Estimated by a model fitted to DFT

cubic GeTe(110)/rhombohedral Sr2NBr(10-14) was studied in ML-estimated r2SCAN+rVV10, where its interface separation energy equals 0.88 J/m2. hexagonal Re(10-11)/trigonal Sb2Te(0001) was studied in ML-estimated r2SCAN+rVV10, where its interface separation energy equals 2.25 J/m2. Fd-3m YIr2(100) on Pbca PdSe2(001) was studied in ML-estimated r2SCAN+rVV10 (remark: this method failed a lab check: work of separation), where its interface separation energy equals 2.66 J/m2. hexagonal Hf2S(0001)/monoclinic NbSb2(10-1) was studied in ML-estimated r2SCAN+rVV10, where its interface separation energy equals 2.67 J/m2. cubic Co2MnSi(111)/face-centered cubic Ac(100) was studied in ML-estimated r2SCAN+rVV10, where its interface separation energy equals 3.13 J/m2. hexagonal AuSn(10-11)/cubic ZrRu(100) was studied in ML-estimated r2SCAN+rVV10, where its interface separation energy equals 3.27 J/m2. rhombohedral LiCoO2(10-14)/trigonal CaMg2As2(0001) was studied in ML-estimated r2SCAN+rVV10, where its interface separation energy equals 1.01 J/m2. Within ML-estimated r2SCAN+rVV10, hexagonal AuSn(10-10)/trigonal La2O2S(0001) (remark: this method failed a lab check: work of separation) is found to have an interface separation energy of 0.58 J/m2. tetragonal NbPd3(101)/cubic TiW(100) [bcc (100)] was studied in ML-estimated r2SCAN+rVV10, where its interface separation energy equals 4.58 J/m2. Within ML-estimated r2SCAN+rVV10, D8m W5Si3(100)/cubic Ta3Al2C(100) is found to have an interface separation energy of 3.64 J/m2. Within ML-estimated r2SCAN+rVV10, P63/mmc Tb(0001) on Cmcm BaPd(111) is found to have an interface separation energy of 1.71 J/m2. a film of Ga(010) on MnP-type PtSi(210) was studied in ML-estimated r2SCAN+rVV10 (remark: this method has passed no lab check, and failed one on pairs that react), where its work of interfacial separation per unit area equals 1.99 J/m2. hexagonal Si3N4(11-20)/cubic Li2Se(110) was studied in ML-estimated r2SCAN+rVV10, where its interface separation energy equals 1.56 J/m2. B2 LiTl(100)/NaCl-type NaI(100) was studied in ML-estimated r2SCAN+rVV10 (remark: this method failed a lab check: work of separation), where its interface separation energy equals 0.35 J/m2. MgCu2-type HfMo2(110)/cubic ThN(100) was studied in ML-estimated r2SCAN+rVV10, where its interface separation energy equals 3.19 J/m2. 3C-Ag(111)/cubic YH2(110) was studied in ML-estimated r2SCAN+rVV10, where its interface separation energy equals 1.55 J/m2.